# Approximate values from a learned model for possibly hypothetical materials

compound	space group	functional	ionic dielectric constant
rhombohedral cadmium nickel oxide CdNi3O7	R-3, No. 148	ML-r²SCAN+U	3.57
GaAl4As5	Imm2	ML-r²SCAN and r²SCAN+rVV10	1.89
InY2N3	P-3m1	ML-r²SCAN and r²SCAN+rVV10	32.2
triclinic Ba2 La2 Mg1 O12 Ti3	P1, No. 1	ML-r2SCAN meta-GGA	95